Within ML-r2SCAN, orthorhombic BaZn<sub>2</sub>O<sub>3</sub> (Cmc2<sub>1</sub>, No. 36) is found to have an energy of formation of -2.04 eV per atom.
orthorhombic LaInSe<sub>3</sub> (Cmc2<sub>1</sub>, No. 36) was studied in ML-rev-vdW-DF2, where its energy of formation equals -1.26 eV per atom.
Within ML-r2SCAN+U, SrFe3(BO3)4 (R32) is found to have an energy of formation of -2.32 eV per atom.
orthorhombic Ra<sub>2</sub>HgF<sub>6</sub> (Immm, No. 71) was studied in ML-r2SCAN, where its energy of formation equals -3.26 eV per atom.